Estimates for ideal, clean interfaces

ML-predicted r2SCAN+rVV10 gives a film of W₅Si₃(100) (I4/mcm) on Ca₂Sn(100) (Pnma) (remark: this method failed a lab check: work of separation) a work per unit area to separate the interface into two free surfaces of 2.06 J/m^2.

ML-predicted r2SCAN+rVV10 gives the Cu(001)/bismite-structured Bi₂O₃(010) interface (remark: this method failed a lab check: a work of adhesion's change between two substrates) a reversible work per unit area to separate the interface into two free surfaces of 0.93 J/m^2.

ML-predicted r2SCAN+rVV10 gives a film of Cu₃Au(110) (Pm3̄m) on BiVO₄(010) (Pbcn) (remark: this method failed a lab check: work of separation) a work per unit area to separate the interface into two free surfaces of 1.12 J/m^2.

ML-predicted r2SCAN+rVV10 predicts that a film of NdPt₂(111) (Fd3̄m) on Li(111) (Im3̄m) has a work per unit area to separate the interface into two free surfaces of 2.35 J/m^2.